Estimated by a model fitted to DFT

At the ML-r²SCAN+rVV10 level, Fm-3m Ir(100) on Pnnm CrB4(101) shows a work per unit area to separate the interface into two free surfaces of 5.14 J/m^2.
According to ML-r²SCAN+rVV10, Pm-3m SrTiO3(100) on R-3 SbI3(01-12) has a work per unit area to separate the interface into two free surfaces of 0.44 J/m^2.